# ML estimates for possibly hypothetical materials

We ran ML-DFT (r2SCAN) on MoNbSr2O6 in P21/c, #14 and found that its static relative permittivity is 24.1.
When the (012) face of GaInPd2Mg2 in Pmc21, #26 is calculated with ML-RPBE, the RPBE adsorption energy of H is -0.06 eV.
We ran ML-DFT (r2SCAN) on Hf4AlSi4 in C2/m and found that its bulk modulus B_0 is 150 GPa.
We ran ML-BEEF-vdW, on RPBE's structures on the (11-2) face of Rh2Pd3Zn6Al4 in C2/m, #12 and found that its CO adsorption energy (BEEF-vdW) is -1.21 eV.
We ran ML-r2SCAN+U and HSE06 on HfTiSnO6 in P21/c and found that its static relative permittivity is 24.8.
When Tl2Te3 in P61 is calculated with ML-r2SCAN+rVV10, the m_e* is 0.33 mₑ.
When YSe on AlGaN2(000-1) is calculated with ML-r2SCAN with HSE06 band edges (remark: this method failed a lab check), the electron injection barrier is 1.44 eV.
We ran ML-DFT (r2SCAN) on N in Fd-3m and found that its static relative permittivity is 3.63.
We ran ML-hybrid DFT (HSE06) on an I-for-Se substitution (I_Se) in BaSe (barium selenide) in Fm-3m, #225 (remark: further charges may be stable) and found that its trap level E_t − E_v (0/-) is 3.25 eV.
When a native Na interstitial (Na_i) in NaBi3O10P2 in P1, #1 is calculated with ML-DD-RSH-CAM (remark: further charges may be stable), the trap level E_t − E_v (0/-) is 4.86 eV.
We ran ML-HSE06 + SOC on InAs/AlAs0.8125P0.1875 on InAs(110) (remark: this method failed a lab check) and found that its conduction band offset of AlAs0.8125P0.1875 with respect to InAs is 0.67 eV.
We ran ML-r2SCAN+rVV10 on the (021) face of In2Ni3 in Cmcm, #63 and found that its E_surf is 1.58 J/m2.